Learned estimates of DFT results for real and hypothetical materials (not calculations)

compound, theory, remark, per-atom formation energy [eV/atom]
non-crystalline (HfO2)0.58(TeO2)0.42, ML-r2SCAN+rVV10, a learned potential made the glass, -2.61
non-crystalline (TeO2)0.412(GeO2)0.412(Al2O3)0.176, ML-r2SCAN+rVV10, a learned potential made the glass, -1.88
non-crystalline Si10Se13S77 (at.%), ML-r2SCAN+rVV10, a learned potential made the glass, -0.12
a-Si25.8Al7.3Mg4.4La2.8O36.4N23.3, ML-r2SCAN+rVV10, a learned potential made the glass, -2.29
a-Hf27.9Si8.9Al1.9O30.6N30.6, ML-r2SCAN+rVV10, a learned potential made the glass, -2.50
non-crystalline (SnO2)0.837(In2O3)0.122(Ga2O3)0.041, ML-r2SCAN+rVV10, a learned potential made the glass, -1.76
non-crystalline (TeO2)0.66(ZrO2)0.34, ML-r2SCAN+rVV10, a learned potential made the glass, -1.95
non-crystalline (ZnO)0.56(SnO2)0.44, ML-r2SCAN+rVV10, a learned potential made the glass, -1.67
amorphous Si66Al34 oxynitride with 19% N, ML-r2SCAN+rVV10, a learned potential made the glass, -2.61
amorphous Hf58Al26Sr16 oxide, ML-r2SCAN+rVV10, a learned potential made the glass, -3.58
amorphous silicon barium phosphorus oxide (Si0.64Ba0.24P0.12O1.82), ML-r2SCAN+rVV10, a learned potential made the glass, -3.01
non-crystalline Si0.63Mg0.28Y0.05La0.04O1.324N0.234, ML-r2SCAN+rVV10, a learned potential made the glass, -2.75
non-crystalline (SiO2)0.758(Al2O3)0.18(B2O3)0.062, ML-r2SCAN+rVV10, a learned potential made the glass, -2.96
a-Ca69Ti17W8Mo6 (at.%), ML-r2SCAN meta-GGA, a learned potential made the glass, 0.24
non-crystalline (La2O3)0.7(Nb2O5)0.3, ML-r2SCAN+rVV10, a learned potential made the glass, -3.51
amorphous B37C63 at 2.836 g/cm³, ML-r2SCAN+rVV10, a learned potential made the glass, 0.49
non-crystalline (Al2O3)0.88(Sc2O3)0.12, ML-r2SCAN+rVV10, a learned potential made the glass, -3.30
non-crystalline Co36Si25C39 (at.%), ML-r2SCAN meta-GGA, a learned potential made the glass, 0.26
non-crystalline (B2O3)0.39(K2O)0.212(SiO2)0.305(Al2O3)0.093, ML-r2SCAN+rVV10, a learned potential made the glass, -2.68
amorphous As51Ge21S28, ML-r2SCAN+rVV10, a learned potential made the glass, -0.03
"a-Ni68Zr32 (at.%, 2.252 g/cc)", ML-r2SCAN+rVV10, a learned potential made the glass, -0.24
"non-crystalline Zr75Ni6H19 (at.%, 2.284 g/cc)", ML-r2SCAN+rVV10, a learned potential made the glass, -0.10
amorphous Sr51La43Sn6 oxide, ML-r2SCAN+rVV10, a learned potential made the glass, -3.20
amorphous Zn28Ge15S37Se20, ML-r2SCAN+rVV10, a learned potential made the glass, -0.50
non-crystalline (ZrO2)0.363(SiO2)0.342(HfO2)0.259(La2O3)0.036, ML-r2SCAN+rVV10, a learned potential made the glass, -3.44
non-crystalline (Al2O3)0.313(BaO)0.473(Na2O)0.214, ML-r2SCAN+rVV10, a learned potential made the glass, -2.93
amorphous Hf70Si30 oxynitride with 27% N, ML-r2SCAN+rVV10, a learned potential made the glass, -2.91
amorphous Ni61Zr18O21 at 2.742 g/cm³, ML-r2SCAN+rVV10, a learned potential made the glass, -0.78
non-crystalline (SiO2)0.791(Sc2O3)0.07(CaO)0.139, ML-r2SCAN+rVV10, a learned potential made the glass, -3.12
amorphous In20Hf5Te71S4, ML-r2SCAN+rVV10, a learned potential made the glass, -0.22
non-crystalline (GeO2)0.646(ZnO)0.236(MgO)0.092(Ga2O3)0.026, ML-r2SCAN+rVV10, a learned potential made the glass, -1.81
non-crystalline (SiO2)0.503(K2O)0.198(MgO)0.299, ML-r2SCAN+rVV10, a learned potential made the glass, -2.83